Output of a DFT surrogate (not calculations):

1. In1 P1 Se2 Zn2 (space group Imm2): ML-r2SCAN+rVV10 predicted band gap 1.45 eV
2. Ag2 Ga1 Ru1 Se4 (space group Pmn2<sub>1</sub>): ML-r2SCAN+rVV10 predicted band gap 0.00 eV
3. Cr3 Ni1 Sb6 Zr14 (space group P-3m1): ML-DFT (r2SCAN) predicted band gap 0.00 eV
4. Ta5TiSe9 (space group Pc): ML-r2SCAN+rVV10 predicted band gap 0.00 eV